Learned estimates of DFT results

ML-r²SCAN run on Y₃InN₄ [P4̄m2, #115] finished: isotropic average of the lattice thermal conductivity tensor at 300 K without isotopic disorder (phonon Boltzmann equation, r2SCAN meta-GGA) = 22.0 W/m·K
ML-r²SCAN run on Mg₁₀Si₂Ge₃ [P1̄, #2], temperature: 300 K finished: monoisotopic lattice thermal conductivity = 2.85 W/m·K
ML-r²SCAN+U run on V₂O₃Ba [Cmcm, #63], temperature: 300 K finished: monoisotopic lattice thermal conductivity = 8.2 W/m·K
ML-r²SCAN run on K₈AgAs₇ [P2₁/c, #14] finished: isotropic average of the lattice thermal conductivity tensor at 300 K without isotopic disorder (phonon Boltzmann equation, r2SCAN meta-GGA) = 0.49 W/m·K